Values estimated by a neural network for materials that may not exist (not first-principles results)

We ran ML-r²SCAN on a learned potential's paths on Ca vacancy (V_Ca) diffusion in orthorhombic SrCa2HgF8 (Pmmm, orthorhombic) (ion charge: 2, path: the easiest) and found that its activation energy for migration is 1.7 eV. We ran ML-r²SCAN and r²SCAN+rVV10 on tetragonal GdAgTe2 (P-42_1m, tetragonal) and found that its static dielectric constant ε0 is 18. When amorphous Si72La24Ge4 oxynitride with 19% N is calculated with ML-r2SCAN (remark: a learned potential made the glass), the static dielectric constant is 10. We ran ML-r2SCAN on trigonal Cs2KCu44Al6 (P-3, trigonal) and found that its predicted band gap is 0.0 eV. When an isolated Si impurity in Pt (platinum) is calculated with ML-r2SCAN, the heat of solution ΔH_sol from the pure element is -1.4 eV. We ran ML-r²SCAN+rVV10 on amorphous Al0.43Si0.29Y0.28O1.645 (remark: a learned potential made the glass) and found that its ρ is 3.6 g/cm3. When amorphous Y0.84Ga0.16O1.5 is calculated with ML-r²SCAN with HSE06's shift (remark: a learned potential made the glass; this method failed a lab check), the predicted optical gap E_opt from Tauc extrapolation is 5.0 eV. We ran ML-HSE06 + spin-orbit coupling on an InGaAs (In content 43.75%)/InSb heterostructure, coherently strained to (001)-oriented GaAs (remark: this method failed a lab check) and found that its VBO (first layer relative to the second layer) is -1.3 eV.